To the reader: each result here is what a machine-learned model estimates the named functional would give, not a calculation or measurement. Some random noise has been added.

We consider the F interstitial complexed with the S interstitial in diamond-cubic germanium, for which the surrogate HSE06 binding energy (positive if they attract) (between neutral defects) is 1.16 eV.
What does surrogate HSE06 give for the E_bind for neutral pair from neutral constituents (positive means attraction) of Al on Zn's site next to H on O's site in InGaZnO4 (P2/m, an ordered alloy)? 0.8 eV.
[surrogate HSE06] The binding energy (positive if they attract) (between neutral defects) for interstitial Nb complexed with Mo-site Al in 2H-MoS2 is 1.9 eV.
With exchange and correlation described by surrogate HSE06, the incremental interstitial binding energy for a single H interstitial held at a cluster of one C substituted next to a vacancy in α-Ge (remark: all defects neutral) is 3.4 eV.
